1. R-3m PtCoO2(01-12) on P42/mnm TiO2(110): ML-r2SCAN+rVV10 with HSE06 band edges (remark: this method failed a lab check) electron barrier 0.53 eV
2. GaLa7Mo12O48 [Cm]: ML-r²SCAN energy of formation -2.65 eV per atom
3. As3HfSSc [P4mm]: ML-r2SCAN+rVV10 predicted band gap 0.00 eV
4. non-crystalline Mg0.56Si0.44O1.44: an ML model of a learned potential density 2.68 g/cm³
5. P63/mcm Zr5Si3(10-10) on P42/mnm MgSb2O6(001): ML-r2SCAN+rVV10 with HSE06 band edges (remark: this method failed a lab check) electron barrier 0.04 eV
6. LaNi2Ga2 [I4/mmm], (103) surface: ML-r²SCAN work function 3.70 eV
7. CsKP2Sb8 [P2], temperature: 300: ML-r2SCAN+rVV10 mean lattice thermal conductivity with one isotope of each element at 300 K by the Boltzmann equation in r2SCAN 0.58 W/(m K)
8. AlSi4P [P-3m1]: ML-r2SCAN and r2SCAN+rVV10 static permittivity 11.2
9. stack of two MnS monolayers: ML-r2SCAN+rVV10 (remark: this method failed a lab check) work of separation 0.381 J/m²
10. cubic Ti3InN(100)/hexagonal Al5C3N(0001) interface: ML-r2SCAN+rVV10 with HSE06 band edges (remark: this method failed a lab check) electron barrier 0.54 eV
11. NbNi15Sb4 [C2/m], (40-3) surface: ML-GGA-PBEsol surface energy 1.69 J/m²
12. (1 0 -2)-oriented GaIrS3 surface [P21/m], from the bulk band edges: ML-HSE ionization potential 6.04 eV